Estimated by a model fitted to DFT

ML-estimated r²SCAN gives Bi_i diffusion in silicon carbide (space group No. 216) (3C, charge state +5) a migration barrier of 4.26 eV.

ML-estimated r²SCAN gives In migration by the interstitial mechanism in SnO2 (space group P42/mnm) (rutile, charge +1) a migration barrier of 0.55 eV.